Values estimated by a neural network for possibly hypothetical materials (not calculations):

## GeBF5 (P1)
ML-r2SCAN+rVV10 results
remark: without LO-TO splitting
highest-frequency Γ mode without LO–TO splitting: 1162 cm⁻¹

## HfS2 monolayer contacted by PtTe2
ML-r2SCAN+rVV10 with HSE06 band edges results
remark: this method failed a lab check
Schottky barrier Φ_n: 0.25 eV

## amorphous Si77Zr14Al9 oxide
ML-r2SCAN results
remark: a learned potential made the glass
static dielectric constant ε_0: 5.15

## C32H37BrO5 (P1)
ML-r2SCAN results
ε_s: 3.71

## C19H20O (Cmc21)
ML-r2SCAN+rVV10 results
electron band mass: 5.4 m0

## CsY(BH4)4 (I41/a)
ML-HSE06 results
predicted band gap: 7.50 eV

## HoCuS2 (Pnma), substitutional Zr on the Ho site (ZrHo)
ML-HSE06 results
remark: further charges may be stable; 4f levels left out
charge-state transition level (+/0) referenced to the VBM: 1.80 eV

## C4H8LiN3S (P21/m)
ML-HSE06 results
predicted band gap: 5.34 eV

## amorphous Si82Al18 oxynitride with 19% N
ML-r2SCAN results
remark: a learned potential made the glass
form. energy: -2.51 eV/atom

## Pd3Ni on top of SiO2
ML-r2SCAN results
remark: a learned potential made the glass
rigid work of separation: 0.52 J/m²

## TiCu2Al/AlN (0001) metal-semiconductor junction
ML-r2SCAN results
energy per unit interface area: 2.21 J/m²

## crystalline TiWC2 on top of HfSiO4
ML-r2SCAN results
remark: a learned potential made the glass
rigid work of separation: 0.92 J/m²

## NaBa3NbO6 (P-1), at 300 K
ML-r2SCAN results
isotopically pure lattice thermal conductivity: 2.30 W/mK

## Li2AuSn2 (I41/amd)
ML-r2SCAN results
ħω_p: 4.68 eV

## AgSbO3 (C2/m)
ML-HSE06 results
high-frequency dielectric constant ε_∞: 3.87

## Ag3NbSe2S2 (Cmm2)
ML-r2SCAN and r2SCAN+rVV10 results
ε_s: 5.43

## Sb52Te11Se37 glass
ML-r2SCAN+D3 results
remark: a learned potential made the glass
form. energy: -0.09 eV/atom

## interface of In0.5625Al0.0625Ga0.375As with Al0.25In0.75As grown on In0.5Al0.5As(001)
ML-HSE06 + spin-orbit coupling results
remark: this method failed a lab check
band offset CBM(second layer) − CBM(first layer): 0.15 eV

## Sb6Te56Se38 glass
ML-r2SCAN+rVV10 results
remark: a learned potential made the glass
tensile modulus: 17.9 GPa

## BaZnOS (010) (Cmcm) on top of Nb2O5 (100) (C2/c)
ML-r2SCAN+rVV10 results
remark: this method failed a lab check
interfacial work of separation: 0.60 J/m²

## P21/m Nb2Se3(10-1) on Fm-3m Ar(100)
ML-r2SCAN+rVV10 with HSE06 band edges results
remark: this method failed a lab check
Schottky barrier Φ_n: 4.06 eV

## ZnCa2F6 (I4/mmm), at 300 K
ML-r2SCAN results
isotopically pure lattice thermal conductivity: 3.6 W/mK

## C (P63/mmc), dilute Cu impurity
ML-r2SCAN+rVV10 results
solution enthalpy referenced to the pure solute element: 6.87 eV

## PtS2 monolayer contacted by Zn (10-10)
ML-r2SCAN+rVV10 results
unrelaxed W_sep: 0.51 J/m²